# Output of a DFT surrogate (not calculations)

Task: estimate the ML-r2SCAN+rVV10 result for the trigonal La2O3(0001)/TbN(100) interface, lattice match 2 (remark: this method failed a lab check).
Answer: work of separation 0.98 J/m²

Q: What does ML-r2SCAN+rVV10 give for the GaP(110)/polar orthorhombic ZrO2(110) interface, lattice match 2 (remark: this method failed a lab check)?
A: The work of separation is 1.13 J/m².

Task: estimate the ML-r2SCAN+rVV10 result for the ScSe(100)/AgAlTe2(110) interface (remark: this method failed a lab check).
Answer: work of separation 0.64 J/m²

Task: estimate the ML-r2SCAN+rVV10 result for the TaB(010)/orthorhombic perovskite BaTiO3(100) interface (remark: this method failed a lab check).
Answer: work of separation 3.36 J/m²

Q: What does ML-r2SCAN+rVV10 give for the Ta5Si3(101)/AlP(111)B interface, lattice match 3 (remark: this method failed a lab check)?
A: The work of separation is 3.02 J/m².

Task: estimate the ML-r2SCAN+rVV10 result for the SiO2(001) (I-42d)/La2Si2O7(011) interface (remark: this method failed a lab check).
Answer: work of separation 1.93 J/m²

Task: estimate the ML-r2SCAN+rVV10 result for the Ag2ZnSnS4(001)/PbF2(111) interface (remark: this method failed a lab check).
Answer: work of separation 0.46 J/m²

Task: estimate the ML-r2SCAN+rVV10 result for R-3m RbDyS2(10-14) on Pnma Ni2Si(001), fit 4 (remark: this method failed a lab check).
Answer: work of separation 1.30 J/m²

Task: estimate the ML-r2SCAN+rVV10 result for I4/mmm ZrH2(101) on F-43m InP(110) (remark: this method failed a lab check).
Answer: work of separation 1.30 J/m²

Task: estimate the ML-r2SCAN+rVV10 result for the ZnAs(100)/BaO2(001) interface (remark: this method failed a lab check).
Answer: work of separation 0.39 J/m²

Task: estimate the ML-r2SCAN+rVV10 result for R-3m KNdS2(10-14) on Ia-3 Lu2O3(100) (remark: this method failed a lab check).
Answer: work of separation 1.32 J/m²

Q: What does ML-r2SCAN+rVV10 give for the KMgF3(100)/t-HfO2(100) interface (remark: this method failed a lab check)?
A: The work of separation is 1.18 J/m².